{"formula": "crystalline Hf3IrC4/a-ZrO2, interfacial oxygen 7 nm⁻²", "xc": "ML-r²SCAN", "remark": "a learned potential made the glass", "work of separation with slabs frozen at the interface geometry [J m-2]": 3.20}